ML estimates for real and hypothetical materials:

With ML-r2SCAN, we obtain for a-Zn₀.₇₆Ge₀.₁₇Si₀.₀₇Ox (remark: a learned potential made the glass) a static dielectric constant of 11.
With ML-r²SCAN+rVV10, we obtain for TiN(001) on top of LaAlO₃(101̄0) (remark: this method failed a lab check) a work of separation of 1.0 J/m².
Calculations on the Y_Ni–Ni_Y double antisite in Y₃Ni₁₃B₂ (P6/mmm) (charge: 0) with ML-r2SCAN yield an energy to exchange two nearby atoms of 3.1 eV.
Calculations on an AuGa₂/BeTe(110) Schottky junction with ML-r2SCAN yield an interface energy of 0.7 J/m².
With ML-r2SCAN, we obtain for Y₃Cu₉In₃Si₂ (P6̄2m) a shear modulus of 50 GPa.
Calculations on the (0001) facet of Rb₂ZnSiH₆ (R3̄m) with ML-r2SCAN yield an ionization energy of 4.3 eV.
With ML-r²SCAN+rVV10, we obtain for amorphous silicon yttrium zirconium oxynitride (Si₀.₅₃Y₀.₂₅Zr₀.₂₂O₁.₀₃₇N₀.₅₅₉) (remark: a learned potential made the glass) a formation energy of -2.6 eV/atom.
With ML-r²SCAN+rVV10, we obtain for dilute-limit Ga incorporation in Bi (R3̄m) a heat of solution from its element of 0.6 eV.
Calculations on cubic KMnF₃(111)/cubic SiGe(110) with ML-r²SCAN+rVV10 with HSE06 band edges yield a valence offset (film less substrate) of -2.3 eV.
Calculations on Li₂VPS₃O₃ (Pna2₁) with ML-r2SCAN yield a shear modulus of 14 GPa.
With an ML model of a dielectric-dependent hybrid with spin–orbit coupling, we obtain for the β-Al₀.₅Ga₁.₅O₃–β-Al₀.₇₅In₀.₅Ga₀.₇₅O₃ heterointerface (substrate: β-Al₀.₇₅Ga₁.₂₅O₃(2̄01)) (remark: this method failed a lab check) an electron barrier from the first layer into the second of -0.2 eV.
Calculations on a neutral oxygen vacancy (Vac_O) in V₉O₂₁(PO₄) (I4̄) (O-rich regime) with ML-r2SCAN yield a formation energy of 0.8 eV.
Calculations on the (112̄0) facet of RhAuGa₃ (P3m1) with ML-r2SCAN yield a surface energy of 1.0 J/m2.
With ML-r²SCAN with hybrid band edges, we obtain for amorphous Nb0.9Dy0.1O2.4 on 4H-SiC (remark: a learned potential made the glass; this method failed a lab check; 4f levels left out) an electron barrier of -0.2 eV.
With ML-r²SCAN+rVV10, we obtain for KGeBrF2 (P63/m) a hole mass of 2.2 m_e.
Calculations on ThZnAsN (R-3m) with ML-r2SCAN yield a hole mass of 0.5 m_e.
With ML-r²SCAN+rVV10, we obtain for C3H3O2N4I (P-1) an estimated band gap of 2.3 eV.
Calculations on the (101̄2) facet of Ni₂PtAl₃ (P3̄m1) with ML-r2SCAN yield a surface energy of 1.5 J/m2.
With ML-r2SCAN, we obtain for Y₄Sn₂Se₅ (Immm) a formation energy of -1.7 eV/atom.
Calculations on H8Si9C4O15F6 (P1) with ML-r2SCAN yield an estimated band gap of 5.3 eV.
With ML-r²SCAN+rVV10, we obtain for Pnma LaYO3(100) on F-43m BAs(110) (remark: this method failed a lab check) a work of separation of 1.8 J/m².
Calculations on V₄Cr₂Fe₂GePt (Fd3̄m) with ML-r2SCAN (remark: without LO-TO splitting) yield a highest zone-center phonon frequency of 325 cm-1.
With ML-r2SCAN, we obtain for N and O on each other's sites in Ho3ONTe2 (C2/m) (charge: 0) an energy to exchange two nearby atoms of 0.1 eV.
Calculations on Ta₃Mn₄Ga (P4/mmm) with ML-r2SCAN yield an estimated band gap of 0.0 eV.
Calculations on ScTm2VN8 (Fmmm) with ML-PBEsol yield a phonon-limited resistivity at 300 K of 44 μΩ cm.
With ML-r²SCAN+rVV10, we obtain for Au₂GeSe₃ (Imm2) a shear modulus of 13 GPa.
With ML-r²SCAN+rVV10, we obtain for Mg(0001) on MgTiO3(0001) (ilmenite structure) (remark: this method failed a lab check) a work of separation of 1.1 J/m².
With ML-r2SCAN, we obtain for Ra2CaUO6 (C2/m) a bulk modulus of 101 GPa.
Calculations on the (110) facet of Er₂ReGa (Fm3̄m) with ML-r2SCAN yield a work function of 3.6 eV.
Calculations on AlPt₃Ge₄ (Pm) with ML-r2SCAN yield a phonon-limited resistivity at 300 K of 30 μΩ cm.
Calculations on the (0001) facet of Sr₃Al₃NbSi₂O₁₄ (P321) with ML-r2SCAN yield an ionization energy of 5.4 eV.
With ML-r²SCAN+rVV10, we obtain for bilayer CuBr(OH) (remark: this method failed a lab check) a work of separation of 0.39 J/m².